ML estimates for real and hypothetical materials

According to ML-r2SCAN with HSE06's shift, a-(Ta2O5)0.482(Nb2O5)0.304(HfO2)0.214 (remark: a learned potential made the glass; this method failed a lab check) has a predicted E_g (Tauc) of 4.38 eV.
According to ML-HSE, rhombohedral TmBiTe3(0001) (#166) (from the bulk band edges) (remark: 4f levels left out) has an ionization potential (IP) of 5.61 eV.
According to ML-r²SCAN, tetragonal MgRh2In (#123) has an intraband plasma frequency of 5.43 eV.
At the ML-HSE level, triclinic C3H7O2N (#2) shows a predicted bandgap of 6.89 eV.
At the ML-HSE level, monoclinic InPS4(100) (#14) (from the bulk band edges) shows an ionization potential (IP) of 6.99 eV.
According to ML-r²SCAN, amorphous Y48Ta28Si13Ti11 oxide (remark: a learned potential made the glass) has a ΔE_form of -3.33 eV/atom.
According to ML-r²SCAN, monoclinic Fe4RhIr (#12) has an electrical resistivity at 300 K of 7.9 uOhm cm.
According to ML-HSE, orthorhombic CdH8C10SN14 (#60) has a predicted bandgap of 4.42 eV.
According to ML-r2SCAN+rVV10, a-Mo77Ge4H19 (at.%, 2.959 g/cm3) (remark: a learned potential made the glass) has a per-atom formation energy of 0.42 eV/atom.
At the ML-HSE level, a native O interstitial (O_i) in orthorhombic InGaO3 (#36) (remark: further charges may be stable) shows an ε(+/0) − E_v of 1.20 eV.
According to ML-r²SCAN, Na2MnSe2 (Ibam) has a predicted bandgap of 2.48 eV.
According to ML-r²SCAN, the (010) surface of Y3Co2Ge7 (Cmmm) has an electron work function of 4.46 eV.